Within ML-r2SCAN with hybrid band edges, the a-Sn₀.₆Nb₀.₄O₂.₂/AlGaAs₂ insulator-semiconductor interface (remark: a learned potential made the glass; this method failed a lab check) is found to have a ΔEc (Sn₀.₆Nb₀.₄O₂.₂ relative to AlGaAs₂) of -0.6 eV.